Estimates, from a fitted model

# ML-estimated bulk modulus K [GPa]; ML-estimated average atomic volume [Å³]; ML-estimated enthalpy of formation [eV atom⁻¹]
SmInRh3 is 140 17.67 -0.62
Cs0.747K0.083Fe1.72Se2 is 21.1 26.4 -0.74
CuCoBr5 is 15.2 26.9 -0.55
Al3O4 is 248 8.61 -3.5
K2Al2S7 is 18.1 25.3 -1.1
KMgNaC2O6 is 57 11.60 -2.1
SbSe is 39.8 27.4 -0.23
NaBaMg2F7 is 66 12.91 -3.8
Ti1.9Na0.1S5 is 47.2 18.93 -1.3
SiLi2S3 is 39.6 19.31 -1.2
Sm6Te2As2Cl6O15 is 73 17.05 -2.6
MgAl2Se4 is 44.3 23.8 -1.2
F6NiTe is 22.1 13.91 -2.1
LiNiZn2F7 is 89 10.93 -2.6
LaCu is 47.5 24.4 -0.15
NdSb12Au4 is 72 26.3 -0.20
LiAg4IO6 is 74 13.29 -0.55
F2 [P63/mmc] is 3.87 15.11 -0.22
Rb4Si24 is 82 20.4 -0.07
Cs0.1Rb0.9Pb2Br5 is 14.3 32.5 -1.2
NaAlTe3O8 is 43.3 14.64 -1.7
MnGaCu2 is 108 13.18 -0.12
LiZrNi is 74 16.52 -0.25
PtI is 34.9 26.6 -0.12
Na2O40P12Pb7Sr2 is 54 13.75 -2.3
Y2Te3SeO12 is 53 14.57 -2.0
AlTi6GeC4 is 166 12.45 -0.9
Zr1.6Hf0.4SnC is 149 17.46 -0.9
HoFeHg3S3O12 is 63 14.83 -1.6
NiCl is 32.4 17.87 -0.67
BaY3H3O4 is 85 14.24 -2.6
ZrPd5P3 is 162 14.84 -0.77